Estimates, from a fitted model

# ML-estimated band gap [eV]; ML-estimated formation enthalpy [eV/atom]; ML-estimated T_m [K]
Fm-3m Ba$_{0.4}$Sr$_{0.6}$O is 4.88, -3.0, 2300
Zn$_{0.9672}$Bi$_{0.0416}$Se$_{0.9119}$Pt$_{0.0793}$ is 1.78, -0.75, 1500
KBaSb3 is 0.56, -0.70, 1100
Mg$_{0.96}$Cr$_{0.04}$Br$_{2}$ is 4.65, -1.8, 1000
TbBiO$_{3}$ is 2.84, -2.5, 1700
Zn2WO3F2 is 2.70, -2.2, 1400
CsLaCaS3 is 3.73, -2.2, 1700
TlP$_{3}$O$_{9}$ is 4.06, -2.1, 940
Nb$_{2}$PdO$_{6}$ is 1.74, -2.4, 1700
Ba$_{0.99}$La$_{0.01}$SnO$_{3}$ is 3.30, -2.6, 2100
MgInCuSbTe$_{5}$ is 0.77, -0.39, 900
InGaCu$_{2}$S$_{4}$ is 1.90, -0.68, 1400
CuCS$_{0.99}$Cl$_{0.01}$N is 3.84, 0.16, 760
Cs$_{3}$In$_{5}$Bi$_{2}$Te$_{3}$S$_{9}$ is 1.77, -0.79, 1100
Na$_{3}$Mg$_{2}$RuO$_{6}$ is 1.47, -2.1, 1500
Pnma ZnSN$_{0.32}$O$_{3.68}$ is 5.93, -1.6, 930
EuCuGeS$_{4}$ is 1.76, -1.1, 1200
P4/nmm CeN$_{0.08}$OCl$_{0.92}$ is 3.09, -3.4, 1800
Na$_{2}$Ga$_{3}$AgPdSe$_{8}$ is 1.68, -0.73, 940
Pnma GeS0.57Se0.43 is 1.39, -0.33, 870
Ba3Sb2 is 0.81, -1.2, 1600
Rb$_{0.7}$Cs$_{0.3}$SnI$_{3}$ is 1.49, -1.0, 650
Pb0.9Sr0.1S is 0.91, -0.67, 1300
Al$_{0.04}$B$_{0.06}$Ga$_{0.37}$In$_{0.53}$As is 0.86, -0.29, 1200
Li$_{2}$Si$_{8}$Cu$_{2}$O$_{19}$ is 3.73, -2.8, 1400
CsNd2CuSe4 is 1.57, -1.7, 1500
I-4 AuCuHgSn$_{0.2}$Ge$_{0.8}$S$_{4}$ is 1.11, -0.30, 1100
K$_{2}$HgSe$_{2}$(H$_{2}$O)$_{2}$ is 2.41, -0.9, 620
K2GeIn2Al2S9 is 3.31, -1.1, 1100
R-3m ScAgSe2 is 1.35, -1.2, 1500
Cs$_{2}$LiErBr$_{6}$ is 5.89, -2.2, 990
Cu$_{2}$SnGeSe$_{4}$ is 1.22, -0.32, 860